# Predictions of a model fitted to DFT

When Hf2O12SiTi3 (space group Pc, monoclinic) is calculated with ML-DFT-r2SCAN, the B0 is 202 GPa.